A fitted model's guesses for real and hypothetical materials (not first-principles results).

* cubic MoSi2(111) slab [Fm-3m]: an ML model of the study of adsorption in HSE06+D4 (starting from r2SCAN+rVV10's structures) adsorption energy of S by HSE06+D4 -1.44 eV
* orthorhombic Yb2Se3 [Pnma]: ML-r²SCAN predicted band gap 0.00 eV
* monoclinic Sr2Ta2Ti9Hg3N7(10-2) slab [P2/m]: ML-r²SCAN surface energy 1.26 J/m²
* hexagonal Mg4W4Mo3N14 [P-6m2]: ML-HSE predicted band gap 1.03 eV
* tetragonal Ba2CuFeO3S [P4/nmm], interchange of one Cu atom and one Fe atom, charge: 0: ML-r²SCAN energy to exchange two nearby atoms 2.07 eV
* Au2MoO4(CO2) [P42/nnm]: ML-r2SCAN+rVV10 predicted band gap 0.79 eV
* monoclinic Sr2Mg3H10 [C2]: ML-HSE predicted band gap 3.99 eV
* monoclinic FeAl(AsO4)2 [C2/m]: ML-r2SCAN+U predicted band gap 2.50 eV
* triclinic AuMo7Te16 [P1]: ML-HSE predicted band gap 0.00 eV
* tetragonal RaLaFe2O5 [I4/mmm]: ML-HSE predicted band gap 1.31 eV
* tetragonal CoFe3S4(210) slab [P-42m], from the bulk band edges: ML-r2SCAN+rVV10 ionization potential 5.51 eV
* tetragonal Y2RuO7(101) slab [P4/mbm]: ML-r2SCAN+rVV10 surface energy 0.69 J/m²
* orthorhombic TlRhS2 [Cmcm]: ML-r2SCAN+rVV10 plasma frequency 0.90 eV
* Zr3AgIn [Cmcm], Zr migration by the interstitial mechanism, path: the easiest: ML-r2SCAN on a learned potential's paths migration barrier 0.41 eV
* indium arsenide–amorphous Hf0.7Al0.3O1.85 interface: ML-r2SCAN with hybrid band edges (remark: a learned potential made the glass; this method failed a lab check) electron barrier 3.55 eV
* cubic Cs3SbTe4 [I-43m]: ML-r2SCAN+rVV10 formation energy -0.87 eV per atom
* orthorhombic ordered Hg0.25Cd0.75Te(230) slab [Pmn21], from the bulk band edges: ML-r2SCAN+rVV10 ionization potential 5.39 eV
* a-(ZrO2)0.732(TiO2)0.237(Ta2O5)0.031: ML-r2SCAN with HSE06's shift (remark: a learned potential made the glass; this method failed a lab check) predicted Tauc gap 4.41 eV
* trigonal ordered Ba1.75Sr0.25Bi4Ru9O3 [P-31m]: ML-r2SCAN, quasi-harmonic to first order mean linear thermal expansion at 300 K by r2SCAN 9.5 10⁻⁶/K
* monoclinic ordered AlSb0.8P0.2 [P21]: ML-r2SCAN+rVV10 hole mass 0.49 m_e
* SbO(AsO4) [P212121], Si on Sb's site: ML-r2SCAN with HSE06 band edges (remark: further charges may be stable) transition level above valence band (+1/0) 1.19 eV
* tetragonal RbPrSe4 [I4/mcm]: ML-r2SCAN+rVV10 mean electron effective mass 0.53 electron masses
* 1L phosphorene in contact with cobalt disilicide (110): ML-r2SCAN+rVV10 unrelaxed work of separation 1.93 J/m²
* monoclinic MnNi6Ir [C2/m]: ML-r²SCAN plasma frequency 3.91 eV